Output of a DFT surrogate (not simulated directly):

- As₂BaNiO₇ [No. 2]: ML-r2SCAN+U gap slope with pressure 17 meV/GPa
- amorphous Ge₀.₆₅Mg₀.₂₅Sc₀.₁Ox: ML-r2SCAN+rVV10 (remark: a learned potential made the glass) mean bond length 1.893 Å
- NiAl(110) (Pm3̄m)/BaB₂Se₆(001) (Cmce) interface: ML-r2SCAN+rVV10 shortest distance across 2.32 Å
- CuInMg₂Te₄ [No. 121]: ML-r2SCAN+rVV10 and r2SCAN largest shear d 3.8 pC/N
- Ga₄MgO₇ [No. 15]: ML-r²SCAN elastic constant (C11) 182 GPa
- SeS [P212121]: ML-r²SCAN volume 28.3 Å³/atom
- Ca₂Ga₁₂SeY₁₅ [No. 44]: ML-r²SCAN states at the Fermi level 0.465 per eV per atom
- AlCu₇Zn₂ [No. 38]: ML-r²SCAN largest atomic moment 0.170 μB